trigonal Ba<sub>3</sub>TeO<sub>2</sub> (space group No. 164)
functional: ML-r2SCAN+rVV10 and r2SCAN
highest infrared intensity among the vibrational modes: 2006 km/mol

orthorhombic LiBiSCl<sub>2</sub> (space group No. 63)
functional: ML-r²SCAN
highest infrared intensity among the vibrational modes: 659 km/mol

triclinic Fe<sub>2</sub>Cu<sub>2</sub>As<sub>4</sub>S<sub>7</sub>O<sub>7</sub> (space group No. 2)
functional: ML-r2SCAN+U and HSE06
highest infrared intensity among the vibrational modes: 1848 km/mol

Ca6NiBi2O12 (space group C2)
functional: ML-r2SCAN+U and PBEsol+U
highest infrared intensity among the vibrational modes: 1689 km/mol

BaNb2O6 (space group Pbam)
functional: ML-r²SCAN
highest infrared intensity among the vibrational modes: 3733 km/mol

monoclinic CaZr<sub>2</sub>F<sub>10</sub> (space group No. 15)
functional: ML-r²SCAN
highest infrared intensity among the vibrational modes: 922 km/mol

cubic Rb<sub>2</sub>Ni<sub>2</sub>Cr<sub>3</sub>O<sub>12</sub> (space group No. 198)
functional: ML-r2SCAN+U and HSE06
highest infrared intensity among the vibrational modes: 4110 km/mol

Y6CaGe2S14 (space group P3)
functional: ML-r²SCAN
highest infrared intensity among the vibrational modes: 2086 km/mol

MnAl2SeO8 (space group Cmmm)
functional: ML-r2SCAN+U and HSE06
highest infrared intensity among the vibrational modes: 3333 km/mol

orthorhombic AgTlSeO (space group No. 24)
functional: ML-r2SCAN+rVV10 and r2SCAN
highest infrared intensity among the vibrational modes: 453 km/mol

Ta2MnAl2Cu10O16 (space group Cmc21)
functional: ML-r2SCAN+U and HSE06
highest infrared intensity among the vibrational modes: 2904 km/mol

monoclinic MnGa<sub>2</sub>TeO<sub>6</sub> (space group No. 15)
functional: ML-r²SCAN
highest infrared intensity among the vibrational modes: 1088 km/mol

K4Ti2OBr10 (space group I4/mmm)
functional: ML-r2SCAN+rVV10 and r2SCAN
highest infrared intensity among the vibrational modes: 1709 km/mol

monoclinic BO<sub>2</sub> (space group No. 12)
functional: ML-r²SCAN
highest infrared intensity among the vibrational modes: 1502 km/mol

rhombohedral AlCr(BO<sub>3</sub>)<sub>2</sub> (space group No. 148)
functional: ML-r2SCAN+U and HSE06
highest infrared intensity among the vibrational modes: 5213 km/mol

monoclinic Ca<sub>3</sub>As<sub>3</sub>N<sub>7</sub> (space group No. 13)
functional: ML-r²SCAN
highest infrared intensity among the vibrational modes: 1833 km/mol

rhombohedral Cs<sub>3</sub>MnCrO<sub>8</sub> (space group No. 160)
functional: ML-r²SCAN
highest infrared intensity among the vibrational modes: 1815 km/mol

trigonal CaLa<sub>4</sub>NbAsO<sub>12</sub> (space group No. 149)
functional: ML-r²SCAN
highest infrared intensity among the vibrational modes: 3083 km/mol

SiTeS (space group Ima2)
functional: ML-r2SCAN+rVV10 and r2SCAN
highest infrared intensity among the vibrational modes: 762 km/mol

monoclinic Sc<sub>2</sub>GeO<sub>5</sub> (space group No. 15)
functional: ML-r²SCAN
highest infrared intensity among the vibrational modes: 878 km/mol

orthorhombic Yb<sub>2</sub>O<sub>3</sub> (space group No. 63)
functional: ML-r2SCAN+U and HSE06
highest infrared intensity among the vibrational modes: 1138 km/mol

triclinic C<sub>7</sub>H<sub>9</sub>NO<sub>2</sub> (space group No. 2)
functional: ML-r²SCAN
highest infrared intensity among the vibrational modes: 1527 km/mol

tetragonal Ba<sub>2</sub>HfZrN<sub>4</sub> (space group No. 99)
functional: ML-r²SCAN
highest infrared intensity among the vibrational modes: 5456 km/mol

cubic Cs<sub>2</sub>LiCo(CN)<sub>6</sub> (space group No. 225)
functional: ML-r2SCAN and HSE06
highest infrared intensity among the vibrational modes: 931 km/mol